# Surrogate-model predictions for materials that may not exist

We ran ML-r²SCAN on orthorhombic Bi7O6F9 (Aem2, #39) and found that its electronic permittivity is 4.16.
We ran ML-r²SCAN on AlAs (110) with a CoPt3 overlayer and found that its interface energy is -0.23 J/m².
When triclinic Cr2TaTe6 (P-1, #2) is calculated with ML-r²SCAN, the shear modulus is 13.3 GPa.
We ran ML-r²SCAN on GaP (110) with a ZrN overlayer and found that its interface energy is 1.56 J/m².
When Cu (001) on a Ti-ended Ti2SC (0001) substrate is calculated with ML-r²SCAN+rVV10 (remark: this method failed a lab check), the work of separation is 4.10 J/m².
We ran ML-r²SCAN+rVV10 on triclinic Pb3MgSeO3 (P1, #1) and found that its energy of formation is -1.46 eV per atom.
When rhombohedral SrHf2TiRu4 (R-3m, #166) is calculated with ML-r²SCAN, the bulk modulus is 145 GPa.
We ran ML-HSE on substitutional boron on the bismuth site in monoclinic Ba2BiF (P21/c, #14) (remark: further charges may be stable) and found that its transition level above valence band (0/-1) is 0.96 eV.
When monoclinic LaLu2RuS5 (Pm, #6) is calculated with ML-TASK, the estimated band gap is 0.18 eV.
When monoclinic Rb2HgPuO6 (C2/m, #12) is calculated with ML-HSE, the electronic permittivity is 4.18.
When orthorhombic ZrO(SeO3) (Pnma, #62) is calculated with ML-r²SCAN+D4, the static permittivity is 12.6.
When InGeB4C12 (C222) is calculated with ML-r²SCAN, the shear modulus is 84 GPa.
When Sr2Au3Ga5 (P4mm) is calculated with ML-r²SCAN, the resistivity at 300 K is 24.0 μΩ cm.
We ran ML-HSE06 with spin–orbit coupling on the interface of In0.5Ga0.5As0.9375P0.0625 with InP, (001) orientation, at the in-plane lattice constant of GaAs (remark: this method failed a lab check) and found that its hole barrier from the first layer into the second is 0.44 eV.
When the interface of CaxPb1−xSnO3 (x = 0.5) with NaTaxSb1−xO3 (x = 0.5), (001) orientation, at the in-plane lattice constant of NdGaO3 is calculated with an ML model of a dielectric-dependent hybrid with spin–orbit coupling (remark: this method failed a lab check), the electron barrier from the first layer into the second is 0.39 eV.
We ran ML-r²SCAN with hybrid band edges on the a-Ge0.9Al0.1Te1.95/InGaAs2 insulator-semiconductor interface (remark: a learned potential made the glass; this method failed a lab check) and found that its electron barrier is 1.46 eV.
When P-3m1 CaCd2As2(0001) on Fm-3m CsF(110) is calculated with ML-r²SCAN+rVV10 with HSE06 band edges, the valence offset (film less substrate) is 4.72 eV.
When Ag (111) on a GaPO4 (01−12) substrate is calculated with ML-r²SCAN+rVV10 with HSE06 band edges, the electron barrier is 2.51 eV.
When the Nb2CS2/ML WSe2 junction is calculated with ML-r²SCAN+rVV10 with HSE06 band edges (remark: this method failed a lab check), the electron barrier is 1.85 eV.
When orthorhombic Li4GeTe4 (Pnma, #62) is calculated with ML-r²SCAN, the static permittivity is 10.7.
When substitutional aluminum on the manganese site in monoclinic K3MnN3 (C2/m, #12) is calculated with an ML model of the study of a defect (r²SCAN, against HSE06's band edges) (remark: further charges may be stable), the defect's formation energy in mid-gap, under the growth that favours it is 1.32 eV.
When glassy Se46Ge32Si22 is calculated with an ML model of a learned potential, the density is 3.93 g/cm³.
When tetragonal HfBe6Ru2 (P-42m, #111) is calculated with ML-r²SCAN, the energy of formation is -0.36 eV per atom.
When rhombohedral BRh2Pd (R-3m, #166) is calculated with ML-HSE, the estimated band gap is 0.00 eV.
When CsNaMg2BiSb (P3m1) is calculated with ML-HSE, the estimated band gap is 1.00 eV.
We ran ML-r²SCAN+rVV10 with HSE06 band edges on Co on Mg's site in MgCd7Sn6S17 (P-4m2) (remark: further charges may be stable) and found that its transition level above valence band (0/-1) is 1.06 eV.
When the interface of GaP with GaAs0.125P0.4375Sb0.4375, (001) orientation, at the in-plane lattice constant of In0.3125Ga0.6875P is calculated with ML-HSE06 with spin–orbit coupling (remark: this method failed a lab check), the hole barrier from the first layer into the second is -0.83 eV.
We ran ML-r²SCAN+rVV10 with HSE06 band edges on La (001) on a Sb2O3 (100) substrate and found that its electron barrier is 0.63 eV.
We ran ML-r²SCAN on B7Te21Mo4 (P-31m) and found that its mean linear thermal expansion at 300 K is 10.8 ppm/K.
When the hexagonal Nb3S4 (10-10)/cubic RuSi (110) contact is calculated with ML-r²SCAN+rVV10 with HSE06 band edges (remark: this method failed a lab check), the electron barrier is 0.38 eV.
When tetragonal Tl8BaSnTe6 (I4/m, #87) is calculated with ML-r²SCAN+rVV10, the estimated band gap is 0.58 eV.
We ran ML-r²SCAN on cubic LaCu4In (F-43m, #216) and found that its shear modulus is 41.5 GPa.